Crystal & Symmetry & Theory & SOC-corrected cohesive energy [eV atom⁻¹] \\
\hline
TaCuP & Pnma & ML-DFT-r2SCAN & 5.40 \\
TlHgF$_4$ & #140 & ML-DFT-r2SCAN & 2.69 \\
RbBa3FeO6 & R-3c & ML-DFT-r2SCAN & 4.84 \\
RbK3Cl6 & P21/c & ML-r²SCAN+rVV10 & 3.02 \\
Ba$_2$Rh$_3$Ni$_2$Si$_4$ & #69 & ML-DFT-r2SCAN & 5.01 \\
SnCrCo$_2$ & #123 & ML-DFT-r2SCAN & 3.81 \\
MgTaHf$_4$ & #216 & ML-DFT-r2SCAN & 5.47 \\
La$_3$Sc$_3$NiBi$_2$ & #186 & ML-r²SCAN+rVV10 & 4.40 \\
Ta$_7$IrPd$_3$Au$_7$ & #67 & ML-DFT-r2SCAN & 5.66 \\
Zr$_2$Al$_5$Ga$_3$NiPt$_4$S & #156 & ML-DFT-r2SCAN & 5.05 \\
ScNb$_4$AlNi$_{18}$ & #139 & ML-DFT-r2SCAN & 5.12 \\
Ca$_3$SnS$_4$ & #123 & ML-r²SCAN+rVV10 & 4.71 \\
Ag2La2TeS3 & P21/c & ML-DFT-r2SCAN & 4.58 \\
Ti$_4$NbCo$_5$ & #123 & ML-DFT-r2SCAN & 5.16 \\
Ca$_2$Co$_3$Sn$_5$ & #36 & ML-DFT-r2SCAN & 3.54 \\
Mg$_2$VZn$_4$Cu$_7$Pt & #164 & ML-DFT-r2SCAN & 3.22 \\
CaPdGa$_2$Al$_4$ & #123 & ML-DFT-r2SCAN & 3.82 \\
La$_8$Tc$_3$SiTe$_3$ & #166 & ML-r²SCAN+rVV10 & 5.11 \\
Hf$_3$In$_2$Cu$_4$Sn$_4$Au$_2$ & #139 & ML-DFT-r2SCAN & 4.07 \\
Cd(SH)I & #31 & ML-r²SCAN+rVV10 & 2.46 \\
SbNiCaO$_6$ & #163 & ML-DFT-r2SCAN & 4.55 \\
TiBe$_9$ZnGaRu$_4$ & #119 & ML-DFT-r2SCAN & 4.53 \\
LaIn$_6$Rh & #65 & ML-DFT-r2SCAN & 3.28 \\
Ti$_3$Zn$_2$AgSb$_6$Pd$_6$ & #14 & ML-DFT-r2SCAN & 3.75 \\